Surrogate-model predictions

Q: What does surrogate r2SCAN+rVV10 give for Nb5N6(10-10) grown on Ti5Al2C3(0001)?
A: The work of separation W_sep is 4.1 J/m2.

Q: What does surrogate r2SCAN+rVV10 give for Fm-3m Co2FeAl(110) on Fm-3m ZrC(100)?
A: The work of separation W_sep is 2.6 J/m2.

Q: What does surrogate r2SCAN+rVV10 give for IrGe(011) grown on PdCoO2(0001)?
A: The work of separation W_sep is 3.9 J/m2.

Q: What does surrogate r2SCAN+rVV10 give for ZrGe(010) grown on K2HgO2(110) (remark: this method failed a lab check: work of separation)?
A: The work of separation W_sep is 1.9 J/m2.

Q: What does surrogate r2SCAN+rVV10 give for CoSi2(110) grown on V2B3(010)?
A: The work of separation W_sep is 4.4 J/m2.

Q: What does surrogate r2SCAN+rVV10 give for Hf2Ge(101) grown on LaGa2(10-12)?
A: The work of separation W_sep is 2.2 J/m2.

Task: estimate the surrogate r2SCAN+rVV10 result for CuSe2(101) grown on VB(010).
Answer: work of separation W_sep 3.9 J/m2

Task: estimate the surrogate r2SCAN+rVV10 result for PtCoO2(0001) grown on GaSb(111)A (remark: this method failed a lab check: work of separation).
Answer: work of separation W_sep 3.6 J/m2

Task: estimate the surrogate r2SCAN+rVV10 result for YZn(100) grown on Ta3B2(111).
Answer: work of separation W_sep 3.5 J/m2

Q: What does surrogate r2SCAN+rVV10 give for the PtSi(210) (MnP structure)–Ru(0001) interface (remark: this method has passed no lab check, and failed one on pairs that react)?
A: The work of separation W_sep is 3.3 J/m2.

Q: What does surrogate r2SCAN+rVV10 give for Ti2InN(0001) grown on BiTi8O7(010)?
A: The work of separation W_sep is 3.4 J/m2.

Task: estimate the surrogate r2SCAN+rVV10 result for AgCl(100) grown on KNiF3(100).
Answer: work of separation W_sep 0.8 J/m2

Q: What does surrogate r2SCAN+rVV10 give for Nb3Se4(10-10) grown on ScF3(110) (remark: this method failed a lab check: work of separation)?
A: The work of separation W_sep is 0.7 J/m2.

Task: estimate the surrogate r2SCAN+rVV10 result for Pcca BiGaO3(100) on P42/nmc HfO2(001).
Answer: work of separation W_sep 2 J/m2

Task: estimate the surrogate r2SCAN+rVV10 result for Ta(111) grown on W2B(001).
Answer: work of separation W_sep 5.5 J/m2

Q: What does surrogate r2SCAN+rVV10 give for Im-3m Fe(110) on Fm-3m Pt(111)?
A: The work of separation W_sep is 5.1 J/m2.

Task: estimate the surrogate r2SCAN+rVV10 result for Fe(111) grown on YCuS2(001) (remark: this method failed a lab check: work of separation).
Answer: work of separation W_sep 1.6 J/m2

Q: What does surrogate r2SCAN+rVV10 give for Ge(100) grown on MgAl2C2(0001)?
A: The work of separation W_sep is 1.2 J/m2.

Task: estimate the surrogate r2SCAN+rVV10 result for CoSn2(101) grown on SnS2(0001) (remark: this method failed a lab check: work of separation).
Answer: work of separation W_sep 0.5 J/m2

Task: estimate the surrogate r2SCAN+rVV10 result for P6/mmm TiB2(0001) on Pm-3m TiRu(110).
Answer: work of separation W_sep 5.3 J/m2

Task: estimate the surrogate r2SCAN+rVV10 result for TiSb2(110) grown on Mg(0001).
Answer: work of separation W_sep 1.4 J/m2

Task: estimate the surrogate r2SCAN+rVV10 result for ScB12(110) grown on Cu2GeTe3(010).
Answer: work of separation W_sep 1.8 J/m2

Q: What does surrogate r2SCAN+rVV10 give for the HfC(110) (rock salt structure)–Cr(110) interface (remark: this method has passed no lab check, and failed one on pairs that react)?
A: The work of separation W_sep is 4.8 J/m2.

Q: What does surrogate r2SCAN+rVV10 give for YNi2(111) grown on TbZn(110)?
A: The work of separation W_sep is 2.7 J/m2.